Source of all values: a machine-learned model estimating the named method's output, not calculations or measurements. Some random noise has been added.

For the relaxed separation energy per unit area of the Re(0001)-on-monoclinic tungsten trioxide-type WO3(010) interface carrying 11.7 C atoms per square nanometre (remark: not checked against measurements), surrogate r2SCAN yields 0.15 J/m².
For a system consisting of the W(110)/Sr-ended cubic perovskite-type SrVO3(001) interface with Cl at 1.00 monolayer coverage (remark: this method has passed no lab check, and failed one on pairs that react), the surrogate r2SCAN+rVV10 impurity-modified work of separation is 2.0 J/m².
Method: surrogate HSE06; property: pair stabilization energy (energy saved by combining two neutral defects into a neutral complex); structure: the Co_i defect and an extra Nb atom between lattice sites side by side in SiGe (F-43m); value: 1.4 eV.
Surrogate r2SCAN puts the solute segregation energy (energy with the dopant at its preferred interface site less that with it in the semiconductor) for the TiGe2/SiGe(001) heterointerface hosting interstitial W (remark: an idealized interface) at about -2.0 eV.
